Estimates, from a fitted model

For each compound: ML-estimated volume per atom [Å³/atom]; ML-estimated hardness [GPa]
Na2Hg(GeSe3)2: 27 1.34
Mg2BiAsO6: 12.9 5.3
DyGaRh (P213): 18.9 5.2
Ni2SnN4O4: 12.5 4.88
KNaPr0.03Nd0.97NbO5: 15.2 5.2
CaTb2CuO5 (Pnma): 13.0 8.2
TmV2: 18.6 3.18
Sm2MnTe4: 32 1.73